Estimated by a model fitted to DFT

Within ML-predicted hybrid DFT (HSE06), the vacancy–Cr complex (V(Hf)–Cr(i)) in o-hafnium(IV) oxide (Pca2_1) is found to have a binding energy (neutral defects, energy cost of separating the pair) of 8.53 eV.
Within ML-estimated hybrid DFT (HSE06), the Be–Ni complex (Be(Al)–Ni(i)) in aluminium nitride (AlN) is found to have a binding energy (Fermi level at the conduction band minimum, energy cost of separating the pair) of 0.49 eV.
The Zn–Ni complex (Zn(Ga)–Ni(i)) in β-gallium sesquioxide was studied in ML-predicted hybrid DFT (HSE06), where its binding energy ((Zn(Ga)-Ni(i))^{1-} from Zn(Ga)^{1-} + Ni(i)^{0}, energy cost of separating the pair) equals 0.39 eV.
Within ML-predicted hybrid DFT (HSE06), the As–Sc complex (As(Si)–Sc(Si)) in alpha-quartz silicon(IV) oxide is found to have a binding energy ((As(Si)-Sc(Si))^{1+} from As(Si)^{1+} + Sc(Si)^{0}, energy cost of separating the pair) of 0.58 eV.
Within ML-predicted hybrid DFT (HSE06), Ag on Si's site next to interstitial Co in diamond cubic Si (Fd-3m) is found to have a binding energy (neutral defects, energy cost of separating the pair) of 1.4 eV.
The In–K complex (In(Cu)–K(Cu)) in cuprite (red copper oxide) was studied in ML-predicted hybrid DFT (HSE06), where its binding energy ((In(Cu)-K(Cu))^{0} from In(Cu)^{0} + K(Cu)^{0}, energy cost of separating the pair) equals -0.03 eV.
The La–Re complex (La(Al)–Re(Al)) in corundum (aluminum(III) oxide) was studied in ML-estimated hybrid DFT (HSE06), where its binding energy ((La(Al)-Re(Al))^{1+} from La(Al)^{0} + Re(Al)^{1+}, energy cost of separating the pair) equals 0.3 eV.
Within ML-estimated hybrid DFT (HSE06), the As–O complex (As(Si)–O(i)) in 3C-carborundum (F-43m) is found to have a binding energy (Fermi level at the valence band maximum, energy cost of separating the pair) of -0.33 eV.
Within ML-hybrid DFT (HSE06), Be on Zn's site next to Mg on Zn's site in wurtzite ZnO (P63mc) is found to have a binding energy ((Be(Zn)-Mg(Zn))^{0} from Be(Zn)^{0} + Mg(Zn)^{0}, energy cost of separating the pair) of -0.01 eV.
Within ML-estimated hybrid DFT (HSE06), the P–Sc complex (P(O)–Sc(Zr)) in zircon-type ZrSiO4 is found to have a binding energy ((P(O)-Sc(Zr))^{2+} from P(O)^{3+} + Sc(Zr)^{1-}, energy cost of separating the pair) of 1.6 eV.
A vacancy of Ga next to interstitial C in zinc-blende GaP (F-43m) was studied in ML-predicted hybrid DFT (HSE06), where its binding energy ((V(Ga)-C(i))^{2-} from V(Ga)^{2-} + C(i)^{0}, energy cost of separating the pair) equals 2.25 eV.
Within ML-predicted hybrid DFT (HSE06), Ta on Ga's site next to interstitial N in wurtzite GaN (P63mc) is found to have a binding energy ((Ta(Ga)-N(i))^{3+} from Ta(Ga)^{2+} + N(i)^{1+}, energy cost of separating the pair) of -1.05 eV.
The N–Ni complex (N(As)–Ni(i)) in aluminium arsenide (AlAs) was studied in ML-hybrid DFT (HSE06), where its binding energy ((N(As)-Ni(i))^{1+} from N(As)^{0} + Ni(i)^{1+}, energy cost of separating the pair) equals 0.17 eV.
Within ML-hybrid DFT (HSE06), Ca on Sn's site next to Fe on Sn's site in rutile SnO2 (P42/mnm) is found to have a binding energy ((Ca(Sn)-Fe(Sn))^{0} from Ca(Sn)^{1-} + Fe(Sn)^{1+}, energy cost of separating the pair) of 1.32 eV.
The Ti–K complex (Ti(Mo)–K(i)) in 2H-moly disulfide was studied in ML-hybrid DFT (HSE06), where its binding energy ((Ti(Mo)-K(i))^{1-} from Ti(Mo)^{2-} + K(i)^{1+}, energy cost of separating the pair) equals 0.9 eV.
Within ML-hybrid DFT (HSE06), the Mg–F complex (Mg(Si)–F(i)) in hafnon (hafnium(IV) silicate) is found to have a binding energy ((Mg(Si)-F(i))^{0} from Mg(Si)^{0} + F(i)^{0}, energy cost of separating the pair) of 1.7 eV.
The W–vacancy complex (W(La)–V(O)) in rhombohedral perovskite lanthanum aluminium oxide was studied in ML-predicted hybrid DFT (HSE06), where its binding energy (Fermi level at the valence band maximum, energy cost of separating the pair) equals -0.26 eV.
Within ML-hybrid DFT (HSE06), the Fe–O complex (Fe(In)–O(i)) in bixbyite diindium trioxide is found to have a binding energy (neutral defects, energy cost of separating the pair) of 0.39 eV.
The Ga–Fe complex (Ga(Ge)–Fe(i)) in germanium (Ge) was studied in surrogate hybrid DFT (HSE06), where its binding energy ((Ga(Ge)-Fe(i))^{0} from Ga(Ge)^{1-} + Fe(i)^{1+}, energy cost of separating the pair) equals 0.47 eV.
The Ga–C complex (Ga(Mg)–C(i)) in magnesium monoxide (MgO) was studied in ML-hybrid DFT (HSE06), where its binding energy ((Ga(Mg)-C(i))^{0} from Ga(Mg)^{1+} + C(i)^{1-}, energy cost of separating the pair) equals 1.19 eV.
Within surrogate hybrid DFT (HSE06), the Y–Cr complex (Y(Ga)–Cr(i)) in gallium monoarsenide (GaAs) is found to have a binding energy ((Y(Ga)-Cr(i))^{1+} from Y(Ga)^{0} + Cr(i)^{1+}, energy cost of separating the pair) of 0.21 eV.
Within ML-estimated hybrid DFT (HSE06), the C–Cr complex (C(i)–Cr(i)) in diamond (carbon) is found to have a binding energy (neutral defects, energy cost of separating the pair) of 5.87 eV.
Within surrogate hybrid DFT (HSE06), the N–Ni complex (N(B)–Ni(i)) in hexagonal boron nitride is found to have a binding energy (neutral defects, energy cost of separating the pair) of 2 eV.
The B–Sn complex (B(Ga)–Sn(In)) in CuAu-I ordered In0.5Ga0.5As (an ordered alloy) was studied in ML-hybrid DFT (HSE06), where its binding energy (Fermi level at the valence band maximum, energy cost of separating the pair) equals -0.04 eV.